Output of a DFT surrogate for real and hypothetical materials (not first-principles results)

When NaAgSe2 (P2_1/c, no. 14) (temperature: 300) is calculated with ML-r2SCAN+rVV10, the mean lattice thermal conductivity with one isotope of each element at 300 K by the Boltzmann equation in r2SCAN is 0.77 W/(m K). We ran ML-r2SCAN on H17C12SNO3 (Pm, no. 6) (T/K = 300) and found that its isotopically pure lattice thermal conductivity is 1.34 W/(m K). When FeInSe3 (P6_3/mmc, no. 194) (T/K = 300) is calculated with ML-r2SCAN+U, the isotopically pure lattice thermal conductivity is 3.5 W/(m K). When MnCuAsO6 (C2/c, no. 15) (T/K = 300) is calculated with ML-r2SCAN+U, the isotopically pure lattice thermal conductivity is 12.6 W/(m K).